Output of a DFT surrogate for possibly hypothetical materials (not calculations)

Compound; Symmetry; System; Theory; Remark; Defect formation energy E^f for a mid-gap Fermi level [eV]
tetragonal Ba2HfO4; I4/mmm, #139; samarium substituting for barium, in the growth that favours it most; ML-r²SCAN with HSE06 band edges; further charges may be stable; -0.40